Task: estimate the ML-r2SCAN with HSE06's shift result for amorphous Mo79La21 oxynitride with 40% N (remark: a learned potential made the glass; this method failed a lab check).
Answer: refractive index (633 nm) 2.395

Task: estimate the ML-r2SCAN with HSE06's shift result for a-AlHfSiOx (Al:Hf:Si = 63:21:16) (remark: a learned potential made the glass; this method failed a lab check).
Answer: refractive index (633 nm) 1.748

Q: What does ML-r2SCAN with HSE06's shift give for a-BaSnOx (Ba:Sn = 56:44) (remark: a learned potential made the glass; this method failed a lab check)?
A: The refractive index (633 nm) is 1.934.

Task: estimate the ML-r2SCAN with HSE06's shift result for amorphous Pb43Ge22Ga22Hf13 oxide (remark: a learned potential made the glass; this method failed a lab check).
Answer: refractive index (633 nm) 2.095

Task: estimate the ML-r2SCAN with HSE06's shift result for a-TaZrAlOx (Ta:Zr:Al = 51:42:7) (remark: a learned potential made the glass; this method failed a lab check).
Answer: refractive index (633 nm) 2.120

Task: estimate the ML-r2SCAN with HSE06's shift result for a-TaNbSiOx (Ta:Nb:Si = 73:16:11) (remark: a learned potential made the glass; this method failed a lab check).
Answer: refractive index (633 nm) 2.042

Q: What does ML-r2SCAN with HSE06's shift give for a-B0.557N0.443:H (39 at.% H, mass density 1.960 g cm⁻³) (remark: a learned potential made the glass; this method failed a lab check)?
A: The refractive index (633 nm) is 2.015.

Task: estimate the ML-r2SCAN with HSE06's shift result for a-PbTaSiOx (Pb:Ta:Si = 36:34:30) (remark: a learned potential made the glass; this method failed a lab check).
Answer: refractive index (633 nm) 1.983